Surrogate-model predictions for materials that may not exist:

Calculations on NbZr3Ca23RbO32 [Fmm2] with ML-r2SCAN0, of the electrons alone, at long wavelengths yield a refractive index anisotropy (Δn) of 0.011.
Calculations on NiTaGe [P-62m] with ML-r2SCAN yield a largest phonon band gap of 10 cm-1.